# Machine-learning estimates for possibly hypothetical materials (not first-principles results)

ML-r2SCAN+rVV10 run on Ag (111)/B-terminated ScB2 (0001) (aluminium diboride structure) interface (remark: this method failed a lab check) finished: interfacial cleavage energy = 2.90 J m-2
ML-DFT-r2SCAN run on Fe3Sr3N5 (P-1, triclinic), (010) surface plane finished: surface energy = 0.91 J m-2
ML-DFT-r2SCAN run on Rh3LaSe4 (Pm-3n, cubic), neutral point defect V_Se, selenium-rich environment finished: formation enthalpy = 2.84 eV
ML-r2SCAN+U run on MoNbO3 (R-3m, rhombohedral) finished: electron band mass = 1.89 m_0
ML-DFT-HSE06 run on HgZn4V6PuO22 (R3, rhombohedral) finished: estimated energy band gap = 3.14 eV
ML-r2SCAN+U run on GeMn3O7 (R-3, rhombohedral) finished: effective mass of a hole (m*h) = 5.1 m_0
ML-DFT-r2SCAN run on melt-quenched amorphous 48HfO2–35SnO2–17WO3 (mol%) (remark: a learned potential made the glass) finished: static k value = 15.7
an ML model of a dielectric-dependent hybrid + SOC run on junction between SrZrxTi1−xO3 (x = 0.25) and SrZrxGe1−xO3 (x = 0.25), strained to BiScO3 (001) (remark: this method failed a lab check) finished: conduction band discontinuity ΔEc (positive if higher in SrZr0.25Ge0.75O3) = 0.54 eV